Predictions of a model fitted to DFT for materials that may not exist (not first-principles results).

We ran ML-r²SCAN on Sn₂Pd₃Sr [P6/mmm, no. 191] and found that its average interband contribution to Im(ε) in the 800–2500 nm range is 23.4. We ran ML-r²SCAN on Sr2Ir2Ga3 [C2/m] and found that its average interband contribution to Im(ε) in the 800–2500 nm range is 32.6. We ran ML-r²SCAN on Pd₅NaSi₂ [I4/mmm, no. 139] and found that its average interband contribution to Im(ε) in the 800–2500 nm range is 33.0. We ran ML-r²SCAN on Co₅Ag₃ [P4/mmm, no. 123] and found that its average interband contribution to Im(ε) in the 800–2500 nm range is 41.8. We ran ML-r²SCAN on La2Ta3ZnGe4 [P-4m2] and found that its average interband contribution to Im(ε) in the 800–2500 nm range is 28.7. We ran ML-r²SCAN on CrW₃ [Fm3̄m, no. 225] and found that its average interband contribution to Im(ε) in the 800–2500 nm range is 49.0. When RhSn₃B₇ [Cmcm, no. 63] is calculated with ML-r²SCAN, the average interband contribution to Im(ε) in the 800–2500 nm range is 31.3. When Ni₇MnZr₉La₃ [P6₃/mmc, no. 194] is calculated with ML-r²SCAN, the average interband contribution to Im(ε) in the 800–2500 nm range is 48.9. We ran ML-r²SCAN on Au₄Zn₄Ge [I4/mmm, no. 139] and found that its average interband contribution to Im(ε) in the 800–2500 nm range is 62.5. When Pt2Cu2Hf [R-3m] is calculated with ML-r²SCAN, the average interband contribution to Im(ε) in the 800–2500 nm range is 30.7. When GaCr₂Ti [F4̄3m, no. 216] is calculated with ML-r²SCAN, the average interband contribution to Im(ε) in the 800–2500 nm range is 21.1. When Ir₉Ta₂Hf [P4/mmm, no. 123] is calculated with ML-r²SCAN, the average interband contribution to Im(ε) in the 800–2500 nm range is 24.9. We ran ML-r²SCAN on Y4CoB14 [P4/mnc] and found that its average interband contribution to Im(ε) in the 800–2500 nm range is 27.5. We ran ML-r²SCAN on Ni₃TbB [Pm3̄m, no. 221] and found that its average interband contribution to Im(ε) in the 800–2500 nm range is 33.0. We ran ML-r²SCAN on Ir₅TaSc₄ [P4/mmm, no. 123] and found that its average interband contribution to Im(ε) in the 800–2500 nm range is 43.4. When Pd₆Cr₂V₃S₉ [P4/mmm, no. 123] is calculated with ML-r²SCAN, the average interband contribution to Im(ε) in the 800–2500 nm range is 13.9. We ran ML-r²SCAN on Zn₁₁LaSi [C2/m, no. 12] and found that its average interband contribution to Im(ε) in the 800–2500 nm range is 60.1. We ran ML-r²SCAN on Cu₆HfMg [P4/mmm, no. 123] and found that its average interband contribution to Im(ε) in the 800–2500 nm range is 35.9. When InZn [I41/amd] is calculated with ML-r²SCAN, the average interband contribution to Im(ε) in the 800–2500 nm range is 68.9. We ran ML-r²SCAN on YLi₃Sb₂ [P3̄m1, no. 164] and found that its average interband contribution to Im(ε) in the 800–2500 nm range is 1.1. When La3Ir2Al4 [C2/m] is calculated with ML-r²SCAN, the average interband contribution to Im(ε) in the 800–2500 nm range is 38.9. We ran ML-r²SCAN on Zn₄Au₄Sc₃ [Immm, no. 71] and found that its average interband contribution to Im(ε) in the 800–2500 nm range is 44.4. We ran ML-r²SCAN on InTi₂ [P6₃/mmc, no. 194] and found that its average interband contribution to Im(ε) in the 800–2500 nm range is 28.1. We ran ML-r²SCAN on ZnNi₈Au₃ [R3m, no. 160] and found that its average interband contribution to Im(ε) in the 800–2500 nm range is 45.6.